ML-r2SCAN+rVV10 with HSE06 band edges predicts that interstitial silver (Ag<sub>i</sub>) in CdAg<sub>4</sub>P<sub>12</sub> (P2<sub>1</sub>/c) (in the growth that favours it most) (remark: further charges may be stable) has a formation energy (E<sub>F</sub> = E<sub>g</sub>/2) of 1.1 eV. ML-r2SCAN with HSE06 band edges gives a vacant gadolinium site (Va<sub>Gd</sub>) in Ti<sub>2</sub>Gd<sub>2</sub>O<sub>7</sub> pyrochlore (in the growth that favours it most) (remark: further charges may be stable) a formation energy (E<sub>F</sub> = E<sub>g</sub>/2) of 1.0 eV. ML-r2SCAN with HSE06 band edges predicts that manganese at the lithium position (Mn<sub>Li</sub>) in TaLi<sub>7</sub>O<sub>6</sub> (R3) (in the growth that favours it most) (remark: further charges may be stable) has a formation energy (E<sub>F</sub> = E<sub>g</sub>/2) of 0.4 eV. an ML model of the study of a defect (r2SCAN, against HSE06's band edges, with one trapped carrier's self-interaction removed) predicts that a selenium interstitial (Se<sub>i</sub>) in Al<sub>2</sub>BeSiN<sub>4</sub> (I-4) (remark: further charges may be stable) has an E<sub>f</sub>(defect) at E<sub>F</sub> = (E<sub>V</sub> + E<sub>C</sub>)/2 for the most favorable chemical potentials of 8.2 eV. an ML model of the study of a defect (r2SCAN, against HSE06's band edges) gives lithium at the calcium position (Li<sub>Ca</sub>) in SnCa<sub>3</sub>Te<sub>4</sub> (Cmmm) (remark: further charges may be stable) an E<sub>f</sub>(defect) at E<sub>F</sub> = (E<sub>V</sub> + E<sub>C</sub>)/2 for the most favorable chemical potentials of -0.4 eV. an ML model of the study of a defect (r2SCAN, against HSE06's band edges) gives interstitial Zn in AlTe (P21) (remark: further charges may be stable) an E<sub>f</sub>(defect) at E<sub>F</sub> = (E<sub>V</sub> + E<sub>C</sub>)/2 for the most favorable chemical potentials of 1.8 eV. ML-r2SCAN with HSE06 band edges gives I on S's site in Al3ONS2 (C2/m) (in the growth that favours it most) (remark: further charges may be stable) a formation energy (E<sub>F</sub> = E<sub>g</sub>/2) of 1.7 eV. ML-r2SCAN+rVV10 with HSE06 band edges gives palladium at the selenium position (Pd<sub>Se</sub>) in Cs<sub>2</sub>SiSe<sub>3</sub> (P-1) (in the growth that favours it most) (remark: further charges may be stable) a formation energy (E<sub>F</sub> = E<sub>g</sub>/2) of 1.6 eV.